Machine-learning estimates, not calculations

Compound  Method  Remark  Separation work [J m-2]
AgScO$_2$ (01-12) [R-3m] on a BiF$_3$ (010) [Pnma] substrate  surrogate r²SCAN+rVV10  -  0.96
MoO$_2$ (100) [P2$_1$/c] on a ZnTe (110) [F-43m] substrate  surrogate r²SCAN+rVV10  this method failed a lab check: work of separation  0.46
BaI$_2$ (001) [Pnma] on a TbAsO$_4$ (110) [I4$_1$/amd] substrate  surrogate r²SCAN+rVV10  -  0.49
ZrSi (010) [Cmcm] on a RuAs$_2$ (101) [Pnnm] substrate  surrogate r²SCAN+rVV10  this method failed a lab check: work of separation  2.61